* Co2VSe4 (space group Cm), (201) surface: an ML model of the study of adsorption in HSE06 (starting from r2SCAN's structures) adsorption energy of O by HSE06 1.14 eV
* Hf₂Sm₂O₇ pyrochlore, (110) surface plane: an ML model of the study of adsorption in HSE06+D4 (starting from r2SCAN's structures) adsorption energy of F by HSE06+D4 -1.32 eV
* Nb3Mo3N2 (space group C2/m), (40-3) surface: ML-r²SCAN adsorption energy of H by r2SCAN -1.08 eV
* SrCeCu3Ge3 (space group P-4m2), (112) surface: an ML model of the study of adsorption in HSE06+D4 (starting from r2SCAN's structures) adsorption energy of F by HSE06+D4 -2.03 eV
* La4P2TeS (space group P2/m), (013) surface: an ML model of the study of adsorption in HSE06+D4 (starting from r2SCAN+rVV10's structures) adsorption energy of CO by HSE06+D4 -0.88 eV
* ScHf3Zn8 (space group P3m1), (10-10) surface: ML-RPBE adsorption energy of H by RPBE -0.74 eV
* CoRhHf (space group Imma, #74), (211) surface plane: an ML model of the study of adsorption in HSE06 (starting from r2SCAN's structures) adsorption energy of OH by HSE06 -1.92 eV
* Cu2BeGeTe4 (space group I-42m), (110) surface: ML-r²SCAN adsorption energy of OOH by r2SCAN 3.29 eV
* Mg5Rh4Au (space group P4/mmm), (112) surface: ML-RPBE adsorption energy of H by RPBE -0.72 eV
* dinickel germanide (Ni₂Ge) (space group Pnma, #62), (101) surface plane: ML-RPBE adsorption energy of S by RPBE -1.17 eV
* AlGaSr₃Ge₂ (space group Imm2, #44), (100) surface plane: ML-RPBE adsorption energy of C by RPBE 2.96 eV
* IrFeY₆C₂ (space group Cmcm, #63), (001) surface plane: an ML model of the study of adsorption in HSE06+D4 (starting from r2SCAN's structures) adsorption energy of S by HSE06+D4 -3.83 eV
* Ag₂U₃SbP₂ (space group Cmcm, #63), (001) surface plane: ML-r²SCAN adsorption energy of CO by r2SCAN -1.16 eV
* PtLaMo₂ (space group Pmn2₁, #31), (100) surface plane: an ML model of the study of adsorption in HSE06+D4 (starting from r2SCAN's structures) adsorption energy of H by HSE06+D4 -1.02 eV
* Nb₂ZnSe₄ (space group Pmm2, #25), (010) surface plane: ML-RPBE adsorption energy of H by RPBE -0.02 eV
* LaZnGa (space group P63mc), (10-11) surface: ML-RPBE adsorption energy of COOH by RPBE -1.56 eV
* MgAg₂TeS₄ (space group Imma, #74), (121) surface plane: ML-r²SCAN adsorption energy of F by r2SCAN 0.11 eV
* Nb₇Ge (space group Pmna, #53), (301) surface plane: ML-RPBE adsorption energy of O by RPBE -2.39 eV
* PdMgBa (space group P4/nmm, #129), (101) surface plane: ML-RPBE adsorption energy of O by RPBE -1.89 eV
* Ba2NiCu (space group R3m), (01-18) surface: ML-RPBE adsorption energy of CO by RPBE -1.38 eV
* Cu3AsSe4 (space group P-43m), (211) surface: ML-RPBE adsorption energy of Cl by RPBE 0.05 eV
* Bi₅Ti₃S (space group Pmmn, #59), (001) surface plane: ML-r²SCAN adsorption energy of NH3 by r2SCAN -0.62 eV
* TiPt₆La₂ (space group R-3m, #166), (0001) surface plane: an ML model of the study of adsorption in HSE06+D4 (starting from r2SCAN's structures) adsorption energy of NH3 by HSE06+D4 -1.05 eV
* AlCuSiTe₄ (space group I-4, #82), (100) surface plane: an ML model of the study of adsorption in HSE06 (starting from r2SCAN's structures) adsorption energy of CO by HSE06 -0.67 eV
* SmLuO₃ (space group P-3m1, #164), (0001) surface plane: an ML model of the study of adsorption in HSE06 (starting from r2SCAN's structures) adsorption energy of OH by HSE06 1.98 eV
* Ru₄ZrHfO₁₂ (space group Pbcn, #60), (001) surface plane: ML-RPBE adsorption energy of O by RPBE 2.03 eV
* silver indium sulfide (AgInS₂) (space group C2/c, #15), (101) surface plane: ML-RPBE adsorption energy of N by RPBE 2.44 eV
* IrFeMn₂ (space group I-4m2, #119), (112) surface plane: ML-r²SCAN adsorption energy of NH3 by r2SCAN -1.03 eV
* Fe3Al (space group Pm-3n), (100) surface: ML-r²SCAN adsorption energy of NH3 by r2SCAN -0.89 eV
* Cu₃S₂ (space group R-3m, #166), (11-20) surface plane: an ML model of the study of adsorption in HSE06 (starting from r2SCAN's structures) adsorption energy of S by HSE06 0.51 eV
* ordered ZnTe₀.₅S₀.₅ (space group Cm, #8), (010) surface plane: ML-RPBE adsorption energy of C by RPBE 4.80 eV
* PtAsSe (space group C2/m, #12), (201) surface plane: ML-RPBE adsorption energy of H by RPBE 0.01 eV